According to ML-r2SCAN+rVV10 with HSE06 band edges, Ba3P2O8(01-15) grown on MnS(100) has a valence offset (film less substrate) of -3.32 eV. According to ML-r²SCAN, Mg3N2 (Ia-3) has an electron effective mass of 0.247 electron masses. At the ML-r2SCAN with HSE06's shift level, amorphous Se0.51Ti0.36S0.13 (remark: a learned potential made the glass; this method failed a lab check) shows a predicted Tauc gap of 1.87 eV. According to ML-r²SCAN, orthorhombic WGaBe4B4 (Pmmm, No. 47) has a formation energy of -0.06 eV per atom. According to ML-HSE06+SOC, Y2Se2O (R3m) has a hole mass of 0.67 m_e. According to ML-r2SCAN with HSE06 band edges, the YGa6/β-Ga2O3(-201) interface (remark: this method failed a lab check) has an electron barrier of -0.05 eV. According to ML-r²SCAN, monoclinic IrGaCu (C2/m, No. 12) has a bulk modulus of 197 GPa. According to ML-r²SCAN, Ni2Pd8Zn (C2/m) has a plasma frequency of 4.08 eV. According to ML-r2SCAN+rVV10 with HSE06 band edges, Ag2GeS3(100) grown on BeO(0001)A has a valence offset (film less substrate) of 2.89 eV. According to ML-RPBE, the (201) surface of CrNi14Si (P4/mmm) has a surface energy of 1.82 J/m². At the ML-r2SCAN+rVV10 level, the Au(001)–Sn-ended 211 MAX-type Ti2SnC(0001) interface (remark: this method failed a lab check) shows a work of separation of 2.19 J/m². According to ML-r2SCAN+rVV10, the Pb(001)–antifluorite-type Na2O(111) interface (remark: this method failed a lab check) has a work of separation of 0.35 J/m². At the ML model of the study of adsorption in HSE06+D4 (starting from r2SCAN's structures) level, orthorhombic Sr2Ta5ZnCoN4 (011) (Pmmm, No. 47) shows an adsorption energy of H by HSE06+D4 of -1.16 eV. According to ML-r2SCAN+rVV10, the PbSe(110)/triclinic HfZrO4(001) [baddeleyite (001)] interface (remark: this method failed a lab check) has a work of separation of 0.67 J/m². According to ML-r2SCAN+rVV10, the TeSe bilayer (remark: this method failed a lab check) has a work of separation of 0.351 J/m². According to ML-r2SCAN with hybrid band edges, amorphous LaN0.14O1.29 on top of Si (remark: a learned potential made the glass; this method failed a lab check) has an electron barrier of 1.31 eV.